Estimates for ideal, clean interfaces

Compound; Theory; Remark; Result
Fd-3m YIr2(111) on Fm-3m Na2O(111); ML-r²SCAN+rVV10; this method failed a lab check: work of separation; work of interfacial separation 1.21 J m⁻²
BaPd(010) covered by LaCu2(10-10); ML-r²SCAN+rVV10; -; work of interfacial separation 1.71 J m⁻²
Ag2ZnSiO4(010) covered by Ag3PSe4(110); ML-r²SCAN+rVV10; -; work of interfacial separation 0.7 J m⁻²
Pnma Ru2Si(010) on Immm Rb2PtS2(001); ML-r²SCAN+rVV10; this method failed a lab check: work of separation; work of interfacial separation 0.57 J m⁻²
MgAu(100) covered by Tm(10-11); ML-r²SCAN+rVV10; -; work of interfacial separation 3.09 J m⁻²
R-3m Bi2Te2Se(0001) on F-43m ZnS(110); ML-r²SCAN+rVV10; -; work of interfacial separation 0.26 J m⁻²
Cd(0001) covered by AuZn(111); ML-r²SCAN+rVV10; -; work of interfacial separation 1.58 J m⁻²
LiO(0001) covered by Ti5Al2C3(0001); ML-r²SCAN+rVV10; this method failed a lab check: work of separation; work of interfacial separation 10.67 J m⁻²
Xe(110) covered by YPt2(110); ML-r²SCAN+rVV10; this method failed a lab check: work of separation; work of interfacial separation 0.28 J m⁻²
KErS2(0001) covered by RbDyS2(11-20); ML-r²SCAN+rVV10; -; work of interfacial separation 0.48 J m⁻²
Ti4O5(101) covered by Mg(10-10); ML-r²SCAN+rVV10; -; work of interfacial separation 2.06 J m⁻²
Cu2CdSiTe4(001) covered by MgO(100); ML-r²SCAN+rVV10; -; work of interfacial separation 0.52 J m⁻²
Au(111) on LiF(110) (rock salt structure); ML-r²SCAN+rVV10; this method failed a lab check: a work of adhesion's change between two substrates; work of separation (WoS) 0.45 J m⁻²
ScB12(110) covered by NbO(110); ML-r²SCAN+rVV10; -; work of interfacial separation 3.17 J m⁻²
Pt(111) covered by ZrRu(110); ML-r²SCAN+rVV10; -; work of interfacial separation 4.97 J m⁻²
BaCu2S2(100) covered by tetragonal PbTiO3(100); ML-r²SCAN+rVV10; -; work of interfacial separation 1.31 J m⁻²
Fm-3m AgCl(110) on R3m MoS2(0001); ML-r²SCAN+rVV10; -; work of interfacial separation 0.44 J m⁻²
Hf(0001) covered by NbTe2(20-1); ML-r²SCAN+rVV10; -; work of interfacial separation 2.12 J m⁻²
KF(100) covered by Pd3S(001); ML-r²SCAN+rVV10; this method failed a lab check: work of separation; work of interfacial separation 0.49 J m⁻²
I41/a CaWO4(001) on Fm-3m NaCl(110); ML-r²SCAN+rVV10; -; work of interfacial separation 0.33 J m⁻²
Pnma FeB(001) on P63/mmc Re(0001); ML-r²SCAN+rVV10; -; work of interfacial separation 4.42 J m⁻²
cubic C(110) covered by AlTi4N3(0001); ML-r²SCAN+rVV10; this method failed a lab check: work of separation; work of interfacial separation 6.84 J m⁻²
MgAs4(101) covered by Pt(100); ML-r²SCAN+rVV10; this method failed a lab check: work of separation; work of interfacial separation 2.74 J m⁻²
Mo2B(001) covered by SrTl(110); ML-r²SCAN+rVV10; -; work of interfacial separation 2.26 J m⁻²
SrCO3(001) covered by CoSi(111); ML-r²SCAN+rVV10; this method failed a lab check: work of separation; work of interfacial separation 0.66 J m⁻²
NdSe2(100) covered by TiC(100); ML-r²SCAN+rVV10; this method failed a lab check: work of separation; work of interfacial separation 0.8 J m⁻²
W(110)/wurtzite-structured GaN(10−10); ML-r²SCAN+rVV10; this method failed its lab check; work of separation (WoS) 3.35 J m⁻²
monoclinic BiVO4(110) covered by Zr(10-10); ML-r²SCAN+rVV10; this method failed a lab check: work of separation; work of interfacial separation 3.39 J m⁻²
P63/mmc AlTi4N3(0001) on P63/mmc Os(10-11); ML-r²SCAN+rVV10; -; work of interfacial separation 6.7 J m⁻²
K2S(110) covered by MnPt(110); ML-r²SCAN+rVV10; this method failed a lab check: work of separation; work of interfacial separation 0.98 J m⁻²
La(001)/antifluorite-structured Na2O(111); ML-r²SCAN+rVV10; this method failed a lab check: a work of adhesion's change between two substrates; work of separation (WoS) 0.95 J m⁻²
ZnTe(111)A covered by Sn(100); ML-r²SCAN+rVV10; this method failed a lab check: work of separation; work of interfacial separation 0.49 J m⁻²